Estimates from a network trained on simulations for known or invented materials (not first-principles results):

We ran an ML model of a dielectric-dependent hybrid with spin–orbit coupling on CaSnO3/AgSbO3 on BaZrO3(001) (remark: this method failed a lab check) and found that its conduction band lineup (AgSbO3 measured from CaSnO3) is -1.96 eV.
When AuRhTi (space group Pnma) is calculated with ML-DFT (r2SCAN), the shear elastic modulus is 42.6 GPa.
We ran ML-hybrid DFT (HSE06) on TlPdF6 (space group P-1, no. 2) and found that its predicted bandgap is 2.41 eV.
When TlKSn2Br6 (space group R3, no. 146) is calculated with ML-r²SCAN+rVV10, the hole effective mass mh* is 0.63 m_0.
When Ga7H6F4N2O2 (space group Cc, no. 9) is calculated with ML-r²SCAN+rVV10, the hole effective mass mh* is 4.2 m_0.
When Pd9AlNi2 (space group R3m, no. 160) is calculated with ML-DFT (r2SCAN), the free-carrier plasma frequency is 4.22 eV.
When Sr7CuMn2Fe6O24 (space group Cc, no. 9) is calculated with ML-r²SCAN+U, the predicted bandgap is 0.07 eV.
When the junction between Al0.125Ga0.875As0.5625Sb0.4375 and InxAl1−xAs (x = 0.875) on InP(001) is calculated with ML-HSE06 with spin–orbit coupling (remark: this method failed a lab check), the conduction band lineup (In0.875Al0.125As measured from Al0.125Ga0.875As0.5625Sb0.4375) is -0.52 eV.
We ran ML-r²SCAN+U and HSE06 on SrCo(PO4)2 (space group C2/m, no. 12) and found that its static εr is 13.1.
When Y3Al5O12(110) (Ia-3d) on Na3OCl(110) (Pm-3m) is calculated with ML-r²SCAN+rVV10 with HSE06 band edges, the valence band lineup (Y3Al5O12 measured from Na3OCl) is -0.92 eV.
When a La5Si3/AlGaN2(0001) Schottky contact is calculated with ML-DFT (r2SCAN), the specific interfacial energy is 0.45 J m-2.
When CaB2O4(I) is calculated with ML-r²SCAN+rVV10 (remark: without LO-TO splitting), the top zone-centre optical mode is 1578 cm⁻¹.
We ran ML-DFT (r2SCAN) on CaMgCl4 (space group P-1) and found that its formation energy is -2.42 eV/atom.
When Pm-3m MgPd(110) on Fm-3m Ba2MgWO6(110) is calculated with ML-r²SCAN+rVV10 with HSE06 band edges (remark: this method failed a lab check), the ΦBn is 0.40 eV.
When the Pd_Ti defect in Ti3N4 (space group P6_3/m, no. 176) is calculated with ML-hybrid DFT (HSE06) (remark: further charges may be stable), the trap level Et − Ev (0/-) is 1.03 eV.
When Li2Hf2CuAgSe6 (space group P2221) is calculated with ML-DFT (r2SCAN), the ion-clamped dielectric constant (r²SCAN) is 8.4.
When a Gd2Ni2In(0 0 1) slab (space group Immm, no. 71) is calculated with an ML model of the study of adsorption in HSE06+D4 (starting from r²SCAN's structures), the E_ads of CO (HSE06+D4) is -1.83 eV.
We ran ML-DFT (r2SCAN) on a Ti6C5(2 0 -1) slab (space group C2/m, no. 12) and found that its E_vac − EF is 4.12 eV.
When CoSb2O3I2 (space group P-1, no. 2) is calculated with ML-r²SCAN+U+rVV10, the hole effective mass mh* is 1.37 m_0.
We ran ML-DFT (r2SCAN) on ZnSiO3 (space group P2/c, no. 13) (remark: without LO-TO splitting) and found that its top zone-centre optical mode is 1088 cm⁻¹.
When an Ir(001)/Nb2O5(100) stack is calculated with ML-r²SCAN+rVV10 with HSE06 band edges, the ΦBn is 0.94 eV.
When a KMnSb(1 0 0) slab (space group P4/nmm, no. 129) is calculated with ML-DFT (r2SCAN), the E_surf is 0.55 J m-2.
We ran ML-r²SCAN with HSE06's shift on amorphous aluminum tantalum titanium oxide (Al0.71Ta0.26Ti0.03O1.775) (remark: a learned potential made the glass; this method failed a lab check) and found that its predicted E_Tauc is 4.74 eV.
When La3Sc5 (space group Pmm2, no. 25) is calculated with ML-DFT (r2SCAN), the free-carrier plasma frequency is 2.17 eV.